# Properties predicted by machine learning for materials that may not exist

At the ML-DFT (r2SCAN) level, CaGe₂As₂ (space group P-3m1) (remark: probably metallic, and in good metals electrons carry most of the heat) shows a minimum lattice thermal conductivity of 0.690 W/(m K).
At the ML-DFT (r2SCAN) level, Ti₃Ga₂ (space group P4/mbm) (remark: probably metallic, and in good metals electrons carry most of the heat) shows a minimum lattice thermal conductivity of 1.18 W/(m K).
At the ML-DFT (r2SCAN) level, Mn₃Fe₃SiGe₈ (space group Pmn2₁) (remark: probably metallic, and in good metals electrons carry most of the heat) shows a minimum lattice thermal conductivity of 1.10 W/(m K).
At the ML-DFT (r2SCAN) level, CrPd₃Ir₄ (space group Immm) (remark: probably metallic, and in good metals electrons carry most of the heat) shows a minimum lattice thermal conductivity of 1.00 W/(m K).
At the ML-DFT (r2SCAN) level, Ba₃Ca₂₁Hf₂Sn (space group Imm2) (remark: probably metallic, and in good metals electrons carry most of the heat) shows a minimum lattice thermal conductivity of 0.354 W/(m K).
According to ML-DFT (r2SCAN), PtBi₄S₈ (space group P6₃/mmc) has a minimum lattice thermal conductivity of 0.398 W/(m K).
At the ML-DFT (r2SCAN) level, ordered Ni₃Sn₀.₇₅Si₀.₂₅ (space group P4/mmm) (remark: probably metallic, and in good metals electrons carry most of the heat) shows a minimum lattice thermal conductivity of 1.28 W/(m K).
At the ML-DFT (r2SCAN) level, La₂CuS (space group Cmcm) (remark: probably metallic, and in good metals electrons carry most of the heat) shows a minimum lattice thermal conductivity of 0.517 W/(m K).
According to ML-DFT (r2SCAN), AcLu₄Mg₂CO (space group Cm) (remark: probably metallic, and in good metals electrons carry most of the heat) has a minimum lattice thermal conductivity of 0.581 W/(m K).
According to ML-DFT (r2SCAN), V6CrGa (space group Pm-3) (remark: probably metallic, and in good metals electrons carry most of the heat) has a minimum lattice thermal conductivity of 1.38 W/(m K).
At the ML-DFT (r2SCAN) level, Mn₂V₄Pt₁₈S₃ (space group Fmmm) (remark: probably metallic, and in good metals electrons carry most of the heat) shows a minimum lattice thermal conductivity of 0.746 W/(m K).
According to ML-r2SCAN+rVV10, KY₃S₄ (space group R-3m) (remark: probably metallic, and in good metals electrons carry most of the heat) has a minimum lattice thermal conductivity of 0.812 W/(m K).
According to ML-DFT (r2SCAN), La2CuGaSe5 (space group Cmc21) has a minimum lattice thermal conductivity of 0.576 W/(m K).
According to ML-DFT (r2SCAN), Ca₂ZrNbC₄ (space group I222) (remark: probably metallic, and in good metals electrons carry most of the heat) has a minimum lattice thermal conductivity of 1.39 W/(m K).
According to ML-DFT (r2SCAN), LaSc₂In₃GaPd₄ (space group P4/mmm) (remark: probably metallic, and in good metals electrons carry most of the heat) has a minimum lattice thermal conductivity of 0.624 W/(m K).
According to ML-r2SCAN+rVV10, BiAgTe₂ (space group P3m1) has a minimum lattice thermal conductivity of 0.308 W/(m K).